# Approximate values from a learned model

We ran an ML model of a learned potential on amorphous Si40La39Al14Y7 oxide and found that its density is 4.4 g/cm3.
We ran an ML model of a learned potential on Se-Si-Sb glass (24 at.% Si and 6 at.% Sb, balance Se) and found that its density is 3.5 g/cm3.
When amorphous Ge18Sb5Ga71Se6 is calculated with an ML model of a learned potential, the density is 4.9 g/cm3.
We ran an ML model of a learned potential on Te-Sb-Se-Ge glass (25 at.% Sb, 23 at.% Se and 21 at.% Ge, balance Te) and found that its density is 5.4 g/cm3.
We ran an ML model of a learned potential on Ga-Al-Y-O glass (cation ratio Ga:Al:Y = 50:31:19) and found that its density is 4.1 g/cm3.
When amorphous Al20Se80 is calculated with an ML model of a learned potential, the density is 3.9 g/cm3.
When Te-Al-Si-Sb glass (16 at.% Al, 14 at.% Si and 5 at.% Sb, balance Te) is calculated with an ML model of a learned potential, the density is 4.6 g/cm3.
We ran an ML model of a learned potential on AlON glass (42.3 at.% Al, 46.2 at.% O and 11.5 at.% N) and found that its density is 3.0 g/cm3.
When Te-As-S-Ga-Sb glass (13 at.% As, 11 at.% S, 6 at.% Ga and 4 at.% Sb, balance Te) is calculated with an ML model of a learned potential, the density is 5.4 g/cm3.
When SiTaWON glass (13.8 at.% Si, 9.6 at.% Ta, 8.7 at.% W, 48.2 at.% O and 19.7 at.% N) is calculated with an ML model of a learned potential, the density is 5.0 g/cm3.
When amorphous SiTaTiO$_{x}$ (Si:Ta:Ti = 95:3:2) is calculated with an ML model of a learned potential, the density is 2.3 g/cm3.
We ran an ML model of a learned potential on Se-Ge-As glass (29 at.% Ge and 7 at.% As, balance Se) and found that its density is 4.0 g/cm3.
When amorphous Se52Sr48 oxynitride with 21% N is calculated with an ML model of a learned potential, the density is 4.1 g/cm3.
We ran an ML model of a learned potential on Se-Sb-Ge-Si glass (16 at.% Sb, 4 at.% Ge and 4 at.% Si, balance Se) and found that its density is 4.5 g/cm3.
We ran an ML model of a learned potential on Te-As-Se-Si glass (27 at.% As, 7 at.% Se and 5 at.% Si, balance Te) and found that its density is 5.2 g/cm3.
We ran an ML model of a learned potential on Ge-S-Si-Se-Sb glass (26 at.% S, 15 at.% Si, 12 at.% Se and 8 at.% Sb, balance Ge) and found that its density is 3.7 g/cm3.
When lanthanum aluminum silicon tantalum oxide glass (La0.47Al0.28Si0.18Ta0.07O1.66) is calculated with an ML model of a learned potential, the density is 5.1 g/cm3.
When Te-Sb-Si glass (16 at.% Sb and 7 at.% Si, balance Te) is calculated with an ML model of a learned potential, the density is 5.7 g/cm3.
We ran an ML model of a learned potential on SiAlScYON glass (16 at.% Si, 13.6 at.% Al, 7.6 at.% Sc, 2.8 at.% Y, 44.5 at.% O and 15.6 at.% N) and found that its density is 3.2 g/cm3.
We ran an ML model of a learned potential on S-Ga-As-Al glass (26 at.% Ga, 22 at.% As and 15 at.% Al, balance S) and found that its density is 3.5 g/cm3.
When AlGaLaON glass (22.1 at.% Al, 15.9 at.% Ga, 6.2 at.% La, 34.6 at.% O and 21.2 at.% N) is calculated with an ML model of a learned potential, the density is 4.2 g/cm3.
We ran an ML model of a learned potential on As-Sb glass (26 at.% Sb, balance As) and found that its density is 5.2 g/cm3.
When Se-S-Si glass (14 at.% S and 10 at.% Si, balance Se) is calculated with an ML model of a learned potential, the density is 3.5 g/cm3.
We ran an ML model of a learned potential on amorphous As62Mg38 oxide and found that its density is 3.5 g/cm3.